These calculated values have been blurred a little, so none is exact

approximate HSE predicts that a Cl-for-O substitution next to a Hf-for-Al substitution in alpha-aluminum(III) oxide (remark: Cl_O–Hf_Al(0) has rearranged away from the named sites; the host may rearrange around Cl_O–Hf_Al(0)) has a binding energy of the complex for (Cl_{O}–Hf_{Al})⁰ from Cl_{O}⁺ + Hf_{Al}⁻ (isolated defects minus complex) of 1.33 eV.

approximate HSE gives Al on Hf's site next to Sr on Hf's site in monoclinic HfO2 (P21/c) (remark: the host may rearrange around Al_Hf–Sr_Hf(-1); the host may rearrange around Sr_Hf(0)) a binding energy of the complex for (Al_{Hf}–Sr_{Hf})⁻ from Al_{Hf}⁻ + Sr_{Hf}⁰ (isolated defects minus complex) of 1.82 eV.

approximate HSE gives Al on Ga's site next to interstitial H in wurtzite GaN (P63mc) a binding energy of the complex for neutral defects (isolated defects minus complex) of -0.2 eV.

approximate HSE gives a vanadium-for-Si substitution next to the F interstitial in 4H-carborundum (P6_3mc) a binding energy of the complex for (vanadium_{Si}–F_{i})⁺ from vanadium_{Si}⁰ + F_{i}⁺ (isolated defects minus complex) of 1.02 eV.

approximate HSE predicts that a B-for-Si substitution next to a F-for-O substitution in quartz (silicon(IV) oxide) (P3_221) has a binding energy of the complex for (B_{Si}–F_{O})⁰ from B_{Si}⁻ + F_{O}⁺ (isolated defects minus complex) of 3.18 eV.